Source of all values: a machine-learned model estimating the named method's output, not calculations or measurements. Some random noise has been added.

The predicted pairing energy for neutral pair from neutral constituents (positive means attraction) for a nearest-neighbor Ru(Al)–Zr(i) pair in aluminum arsenide, using surrogate HSE06, is about 1.9 eV.
The value we adopt for the surrogate r2SCAN energy of segregation (dopant at the optimal interface site minus dopant in the semiconductor) of the Li_i defect at the SiGe (100) face beneath a layer of Mo₂C (remark: an idealized interface) is about -1.62 eV.
With the surrogate HSE06 functional, the binding energy (positive if they attract) (between neutral defects) for the yttrium–platinum complex (Y(Si)–Pt(i)) in diamond cubic Si (#227) works out to 2.7 eV.
We report the surrogate r2SCAN work of adhesion (energy per area to part the interface into relaxed surfaces, leaving the impurity where the energy is lower) for an interface holding 12.1 carbon atoms per square nanometre between Y (0001) and MoB (112) (remark: not checked against measurements) as 1.8 J/m2.
Next is an O–vacancy defect pair (O$_\text{i}$–v$_\text{Hf}$) in ferroelectric orthorhombic HfO$_{2}$, where surrogate HSE06 puts the E$_{b}$ for neutral pair from neutral constituents (positive = bound) at 3.1 eV.
The short answer is that the surrogate r2SCAN relaxed work of separation for the Nb (110)/BaO-ended BaTiO₃ (001) stack with 1 ML of carbon between the layers (remark: not checked against measurements) is 0.39 J/m2.
According to surrogate HSE06, the association energy (positive = bound) for neutral pair from neutral constituents for a ruthenium interstitial defect complexed with substitutional germanium in diamond cubic silicon (No. 227) equals about 0.09 eV.
The table lists the surrogate r2SCAN best-site segregation energy for interstitial zinc at the interface that Ge (110) forms with Sc (remark: an idealized interface) as -2.9 eV.
For reference, the surrogate HSE06 complex binding energy (neutral defects, positive = bound) for Au on Ge's site next to Se on Ge's site in zinc-blende SiGe (F-43m, an ordered alloy) is 1.3 eV.
Within the surrogate HSE06 approximation, the association energy for neutral pair from neutral constituents (positive = bound) for Ba on Cu's site next to interstitial vanadium in Cu2O (Pn-3m) takes the value 1.2 eV.
